Estimates for ideal, clean interfaces

Task: estimate the ML-predicted r²SCAN+rVV10 result for Mo2C(111) deposited on CaH2(100) (remark: this method failed a lab check: work of separation).
Answer: work of separation 2.19 J/m²

Task: estimate the ML-predicted r²SCAN+rVV10 result for LuN(100) deposited on tetragonal BaTiO3(110).
Answer: work of separation 1.22 J/m²

Task: estimate the ML-predicted r²SCAN+rVV10 result for Ti6O(0001) deposited on Pd3Sn(111).
Answer: work of separation 4.55 J/m²

Q: What does ML-predicted r²SCAN+rVV10 give for CrSb(0001) deposited on Zr5Te6(11-20)?
A: The work of separation is 1.78 J/m².

Q: What does ML-predicted r²SCAN+rVV10 give for ScGe(001) deposited on Gd3GaO6(110) (remark: this method failed a lab check: work of separation)?
A: The work of separation is 1.52 J/m².

Task: estimate the ML-predicted r²SCAN+rVV10 result for P63/mmc BaAgP(10-10) on Fm-3m SnF3(100).
Answer: work of separation 0.85 J/m²

Task: estimate the ML-predicted r²SCAN+rVV10 result for W2C(111) deposited on AlB2-type YSi2(10-11).
Answer: work of separation 3.23 J/m²

Q: What does ML-predicted r²SCAN+rVV10 give for Fm-3m NiO(100) on Fm-3m SrS(100)?
A: The work of separation is 0.68 J/m².

Q: What does ML-predicted r²SCAN+rVV10 give for Pb(111)/δ-MoN-type MoN(10−10) (remark: this method has passed no lab check, and failed one on pairs that react)?
A: The work of separation is 0.98 J/m².

Task: estimate the ML-predicted r²SCAN+rVV10 result for ZrN(100) deposited on LaZn5(0001).
Answer: work of separation 1.78 J/m²

Task: estimate the ML-predicted r²SCAN+rVV10 result for Hf2S(0001) deposited on NiSb(10-10).
Answer: work of separation 2.95 J/m²

Q: What does ML-predicted r²SCAN+rVV10 give for Ti3SiC2(0001) deposited on V3B2(110)?
A: The work of separation is 5.36 J/m².

Task: estimate the ML-predicted r²SCAN+rVV10 result for CrO2(100) deposited on Tm2O2S(01-11) (remark: this method failed a lab check: work of separation).
Answer: work of separation 1.15 J/m²

Q: What does ML-predicted r²SCAN+rVV10 give for R-3m Ba2NF(10-14) on F-43m BN(100)?
A: The work of separation is 2.27 J/m².

Q: What does ML-predicted r²SCAN+rVV10 give for I-4 Ni3P(100) on P-6m2 ZrTe(10-10)?
A: The work of separation is 1.36 J/m².

Q: What does ML-predicted r²SCAN+rVV10 give for Pm-3m PdCu3(110) on Fd-3m LuIr2(110)?
A: The work of separation is 4.39 J/m².